| compound | theory | remark | n-SBH [eV] |
|---|---|---|---|
| film of HfPd3 on Si(001) | ML-r²SCAN with HSE06 band edges | this method failed a lab check | 0.55 |
| film of VIr on H-terminated diamond(001) | ML-r²SCAN with HSE06 band edges | this method failed a lab check | 4.60 |
| film of PtGe2 on Ge(110) | ML-r²SCAN with HSE06 band edges | this method failed a lab check | 0.73 |
| film of ScRh3 on O-terminated diamond(001) | ML-r²SCAN with HSE06 band edges | this method failed a lab check | 3.61 |